Estimates, from a fitted model

Table. ML-estimated band gap E_g [electron volts].
Ba7Pr4Se13 (space group C2/m) | 2.16
ErScS₃ | 2.15
Ge₀.₀₄Si₀.₉₆Os | 0.57
Sr5P2.88Sb0.12H | 1.43
Re₃Te₃.₂Se₀.₈Cl | 0.98
Mn₀.₉₄Zn₀.₀₆Cl₂O₆ | 3.22
AlAgBr₄ (space group P4̄2c) | 4.51
CsAu(SeO₃)₂ | 3.13
Ba3Sn0.48Bi2.52Se8 | 0.77
Ce₂Si₁.₇₅Ge₀.₂₅O₇ | 3.63
Si(Sb3O5)4 | 3.46
Ba₂Cu₅Sn₂Te₂S₇ | 1.57
Fe₂S₂.₈₅Se₀.₁₅ (space group R3̄c) | 0.55
Eu₀.₄GeBi₃.₆Te₇ | 0.24
Zr0.95Sn0.05S2 (space group P-3m1) | 1.76
RbTaH6 | 4.76
Fe₀.₉Pb₀.₁TiO₃ | 1.40
Ca₆Ti₅O₁₆ | 3.38
AlAs0.05Sb0.95 | 1.62
Pr(CrSe2)3 | 0.66
HgAlAsS (space group R3m) | 1.47
Ba₃Ni₀.₈₅Mg₀.₁₅Sb₂O₉ | 3.24
Mn3P0.02As1.98O8 | 3.56
Sc₀.₂₂Ga₀.₇₈N | 3.59